Machine-learning estimates for materials that may not exist (not calculations):

## La0.6Si0.4OxNy glass (N/(N+O) = 0.36)
ML-r2SCAN meta-GGA results
remark: a learned potential made the glass
formation energy per atom (ΔEf): -2.67 eV per atom

## Ge0.83Al0.13Sc0.04OxNy glass (N/(N+O) = 0.24)
ML-r2SCAN meta-GGA results
remark: a learned potential made the glass
formation energy per atom (ΔEf): -1.85 eV per atom

## Ge11Si12Te77 glass
ML-r2SCAN+D3 results
remark: a learned potential made the glass
formation energy per atom (ΔEf): 0.05 eV per atom

## Ge29S69Se2 glass
ML-r2SCAN+D3 results
remark: a learned potential made the glass
formation energy per atom (ΔEf): -0.23 eV per atom

## amorphous Al66Si34 oxynitride with 37% N
ML-r2SCAN meta-GGA results
remark: a learned potential made the glass
formation energy per atom (ΔEf): -2.29 eV per atom

## Si0.58Ta0.35Al0.07OxNy glass (N/(N+O) = 0.32)
ML-r2SCAN meta-GGA results
remark: a learned potential made the glass
formation energy per atom (ΔEf): -2.23 eV per atom

## MgO-SiO2-Al2O3 glass (35.7 mol% SiO2 and 8.1 mol% Al2O3, balance MgO)
ML-r2SCAN meta-GGA results
remark: a learned potential made the glass
formation energy per atom (ΔEf): -2.96 eV per atom

## Ge37Se41Si22 glass
ML-r2SCAN+D3 results
remark: a learned potential made the glass
formation energy per atom (ΔEf): -0.11 eV per atom